LiFeAsO6 (C2/c) | ML-r2SCAN+U | vibrational free energy (100 K) 77.8 meV/atom
Ca$_{11}$GaSb$_{9}$ (Iba2), Cl interstitial ($\mathrm{Cl_{i}}$) | ML-r2SCAN, against HSE06's band edges | defect's deepest level, from the nearer band edge 0.412 eV
MnRuSn (P-62m) | ML-r²SCAN | unscreened plasma energy of free electrons 2.99 eV
YRhPtAu (Pmmm) | ML-r²SCAN | formation energy with spin-orbit coupling -0.83 eV/atom